Estimates, from a fitted model

# ML-estimated fundamental band gap [electron volts]; ML-estimated melting point T_m [kelvins]; ML-estimated θ_D [K]; ML-estimated modulus of compression [gigapascals]; ML-estimated static dielectric constant ε_s
MoWZn2O7 (No. 4): 2.54 1476 397 140 16.8
Zn0.3Ni0.7F2 (No. 136): 6.61 1417 451 114 5.5
ZnCu2Sn0.24Ge0.76S4: 1.96 1284 337 81 9.9
Ag3AsSe4: 0.93 824 159 39.3 12.3
CuInSe1.9Te0.1: 0.98 1172 223 55 12.2
Al0.9Ga0.1As0.8Sb0.2 (No. 216): 1.77 1552 356 70 11.0
Ag0.5BaCu0.5Se3Y: 1.99 1501 222 49.0 13.7
P21/c Li5Sn0.5Si0.5P3: 1.93 1263 472 42.0 12.9